compound & symmetry & case & functional & result \\
\hline
Cs5SnP3 & P2_1/c & (10-1) face, from the bulk band edges & ML-r2SCAN & VBM depth below vacuum 1.89 eV \\
Hf4NSe5 & C2/m & - & ML-r2SCAN & enthalpy of formation -1.50 eV atom⁻¹ \\